Machine-learning estimates, not calculations

{"formula": "tetragonal LaOF(100)/cubic BaSnO₃(110) interface", "xc": "estimated r2SCAN+rVV10", "work of interfacial separation [J/m2]": 1.8}